compound, symmetry, theory, interband ε2 (1.5 eV)
ZrIn3Te4, R-3m, ML-r2SCAN+rVV10, 16